Calculated results with some random noise added

approximate HSE06 run on 3C-SiC, Al atom occupying a Si site paired with B on the Si site (remark: Al_Si(0) may not be converged) finished: binding energy (positive if they attract) (Al_Si(0) + B_Si(0) → Al_Si–B_Si(0)) = 0.48 eV
approximate HSE06 run on silicon, F_i interstitial beside a C_Si substitution finished: association energy for C_Si(0) + F_i(+1) → C_Si–F_i(+1) = 0.78 eV
approximate HSE06 run on baddeleyite-type HfO2, Y in place of one Hf atom beside Ti substituting for Hf finished: binding energy (Fermi level at mid-gap) = 0.79 eV